crystal; space group; system; functional; result
Sn2Ag3Ge3P6; I-43m, no. 217; temperature: 300; ML-r2SCAN+rVV10; isotopically pure average lattice thermal conductivity at 300 K (r2SCAN, BTE) 1.07 W/m·K
SnNa4Ge2S6; C2, no. 5; evaluated at temperature T = 300 K; ML-DFT-r2SCAN; κL (isotopically pure) 0.82 W/m·K
K2FrAs; P6_3cm, no. 185; -; ML-r2SCAN+rVV10; isotopically pure average lattice thermal conductivity at 300 K (r2SCAN, BTE) 0.52 W/m·K
Sn2Ni6NbTa2Sc3Mg4; R3m, no. 160; evaluated at temperature T = 300 K; ML-DFT-r2SCAN; κL (isotopically pure) 5.6 W/m·K
Ca3InN3; P21/c; -; ML-DFT-r2SCAN; isotopically pure average lattice thermal conductivity at 300 K (r2SCAN, BTE) 2.54 W/m·K
GaAl2NaBa3Sb8; C2/c, no. 15; evaluated at temperature T = 300 K; ML-DFT-r2SCAN; κL (isotopically pure) 0.78 W/m·K
Y2GeMnO6; P2_1/c, no. 14; evaluated at temperature T = 300 K; ML-r2SCAN+U; κL (isotopically pure) 5.4 W/m·K
Sc2CaS4; Cmcm, no. 63; evaluated at temperature T = 300 K; ML-DFT-r2SCAN; κL (isotopically pure) 3.8 W/m·K